HfZr6Pt2 (P6/mmm) / ML-r2SCAN / volume-specific absorption cross-section σ_abs/V of a small sphere in H₂O (700–1350 nm) 4.02 μm²/μm³
AlSr₂GeAs (P2₁/m) / ML-HSE06 / estimated direct band gap with SOC 0.80 eV
MnAg₂SiSeS₃ (Cm) / ML-r2SCAN / splitting between the top valence band and the next same-spin band 0.059 eV
Ca2GeTe4 (P21/m) / ML-r²SCAN+rVV10 shifted to the HSE06 gap / refractive-index anisotropy at 589 nm 0.46
Gd3RuO7 (Cmcm) / ML-r2SCAN / C13 102 GPa
ordered Hf₀.₅Ti₀.₅Pt (P4/mmm) / ML-r2SCAN / C12 133 GPa
Co(0001) in contact with TiSi₂(001) (C54 type) / ML-r²SCAN+rVV10 / interlayer distance at the interface 1.98 Å
Al0.8125Ga0.1875Sb/In0.0625Al0.9375As on GaAs(001) / ML-HSE06 with spin–orbit coupling / estimated E_g(first layer) 0.60 eV
HgCdMg₂Se₄ (I4̄2m) / ML-r²SCAN+rVV10 / largest phonon frequency in the Brillouin zone 315 cm^-1
NiWB₄ (P6̄m2) / ML-r2SCAN / reflectance at a wavelength of 450 nm 41.6 %
WSn₂O₆ (P4₂/mnm) / ML-r²SCAN+U shifted to the HSE06 gap / Abbe number V_d 12.5
In₂ScSrN₄ (R3̄m) / ML-r2SCAN / E 168 GPa